At the ML-r2SCAN+rVV10 level, BiSb2As (Cm) shows an estimated band gap E_g of 0.0 eV. According to ML-GGA-PBEsol, Y2Os3Si5 (Pnnm) has an estimated band gap E_g of 0.0 eV.